Estimated by a model fitted to DFT

Task: estimate the ML-predicted HSE06 result for Co(Si) diffusing via V(Si) in the +3 charge state in SiC (P63mc) (4H).
Answer: rate-limiting migration barrier 5.73 eV

Task: estimate the ML-predicted HSE06 result for La(Be) diffusing via V(Be) in the -1 charge state in BeO (P63mc) (wurtzite).
Answer: migration enthalpy 2.62 eV

Task: estimate the ML-predicted r2SCAN result for Ta atom at an interstitial site with charge +4 in GaP (zinc-blende).
Answer: activation energy for migration 2.23 eV

Q: What does ML-predicted HSE06 give for the +3 state of vacancy-mediated P_N (V_N partner) in AlN (P63mc) (wurtzite)?
A: The hopping barrier for long-range diffusion is 3.14 eV.